| crystal | space group | system | theory | remark | result |
|---|---|---|---|---|---|
| ZnMg2SbAs | P2_1/m | at T = 300 K | ML-r²SCAN+rVV10 | - | phonon thermal conductivity of the isotopically pure crystal 1.26 W/mK |
| CuZn/a-ZrO2 stack, with 4.5 interfacial O atoms per nm² | - | - | ML-DFT-r2SCAN | a learned potential made the glass | unrelaxed work of separation 3.09 J m⁻² |
| BaSnO3–BiLu0.5Al0.5O3 heterointerface grown on BiScO3(001) | - | - | an ML model of a dielectric-dependent hybrid with spin–orbit coupling | this method failed a lab check | valence-band offset (BaSnO3 minus BiAl0.5Lu0.5O3) -1.23 eV |
| Ag2RhSr6 | P2_1/c | - | ML-DFT-r2SCAN | - | predicted band gap 0.00 eV |
| La6Sr2Ba6B12O37 | P2_1/c | - | ML-DFT-r2SCAN | - | me* 14.3 m_e |
| Zr4Be3N2O8 | P6322 | - | ML-DFT-r2SCAN | - | incompressibility 204 GPa |
| a-Al0.4Ta0.33La0.27O1.83 | - | - | ML-DFT-r2SCAN | a learned potential made the glass | predicted bandgap with tail states 4.08 eV |
| SrCa5 | Cmmm | - | ML-DFT-r2SCAN | - | incompressibility 16.2 GPa |
| Bi5CoTeSe2O18 | P1 | - | ML-G0W0 with spin-orbit coupling | - | predicted band gap 2.76 eV |
| Al2MgSiN4 (010) | Pmn2_1 | - | an ML model of the study of adsorption in HSE06+D4 (starting from r²SCAN+rVV10's structures) | - | O adsorption energy (HSE06+D4) 1.55 eV |
| monolayer SnS/NbS2 interface | - | - | ML-r²SCAN+rVV10 with HSE06 band edges | this method failed a lab check | φBn 1.88 eV |
| C16H17FO4 | P-1 | - | ML-r²SCAN+rVV10 | - | me* 9.3 m_e |
| Nd3MnAlS7 | P3m1 | - | ML-DFT-HSE06 | - | optical permittivity ε_opt 6.23 |
| Nb5ReNi2B6 | Amm2 | - | ML-DFT-r2SCAN | - | predicted band gap 0.00 eV |
| amorphous As26Ag12Se62 | - | - | ML-r²SCAN with HSE06's shift | a learned potential made the glass; this method failed a lab check | predicted Tauc-plot optical bandgap 1.14 eV |
| Bi4Sc5Se (105) | Immm | - | ML-r²SCAN+rVV10 | - | E_vac − EF 3.87 eV |